rhombohedral Mg4TeSe3 in R3m, at 300 K / ML-r²SCAN+rVV10 / monoisotopic lattice thermal conductivity: 12.6 W/m·K
monoclinic GdB3S6 in C2/c, at 300 K / ML-r2SCAN meta-GGA / monoisotopic lattice thermal conductivity: 2.78 W/m·K